crystal  symmetry  system  theory  median speed (heat carriers) [km/s]
Cr4 Fe1 O7  Cmcm  300 K  ML-r2SCAN+U  4.04
Ac1 Cl1 O1  P4/nmm  300 K  ML-r2SCAN  2.13
Cl1 O3 V1  P2_1/c  300 K  ML-r2SCAN+rVV10  2.25
Ga2 S5 Sr1 Zn1  Pca2_1  300 K  ML-r2SCAN+rVV10  2.18
Bi6 Ge2 O15 Si1  P-4  300 K  ML-r2SCAN  1.70
Mg2 O8 Ti3  P6_3mc  300 K  ML-r2SCAN+U  4.25
K1 O3 V1  P2_1/m  300 K  ML-r2SCAN  2.56
Bi2 O9 Sb2 Sr1  Cmc2_1  300 K  ML-r2SCAN  2.06
Ga2Al3SeI9  P1  at 300 K  ML-r2SCAN  1.056
Ag2 As2 Mo4 S8 Si1  P1  300 K  ML-r2SCAN  2.27
As1 Mg2 O6 V1  Pca2_1  300 K  ML-r2SCAN  3.32
Er2 O4 Sr1  Pnma  300 K  ML-r2SCAN  2.60
Li2Ca3Al2F14  C2221  at 300 K  ML-r2SCAN  3.10
Ca2VIrO6  R-3  at 300 K  ML-r2SCAN  3.14
Mg3 Nb1 O5  P1  300 K  ML-r2SCAN  4.31
Hf1 S8 V4  P6_3/mmc  300 K  ML-r2SCAN+rVV10  3.02
BaCu2Hg4O12  Imma  at 300 K  ML-r2SCAN  1.71
Ca1 O18 Te7  R-3m  300 K  ML-r2SCAN  2.56
BaSrMgP2  Cmc21  at 300 K  ML-r2SCAN+rVV10  2.38
NiIn2PbO6  R3  at 300 K  ML-r2SCAN+U  2.78
ZrW2O8  C2/c  at 300 K  ML-r2SCAN  2.37
MgRh2SnS6  R3  at 300 K  ML-r2SCAN+U  3.15
In4SiSb2S  I-42m  at 300 K  ML-r2SCAN+rVV10  1.83
Ga2 S4 Te1  I4/m  300 K  ML-r2SCAN  2.30